ML estimates for materials that may not exist (not calculations):

## Na5WO6 (C2/m, no. 12)
ML-r2SCAN results
spin-orbit-corrected cohesive energy E_coh: 4.45 eV/atom

## Sr4Pt2Se3S3 (Pmm2)
ML-r2SCAN results
spin-orbit-corrected cohesive energy E_coh: 4.48 eV/atom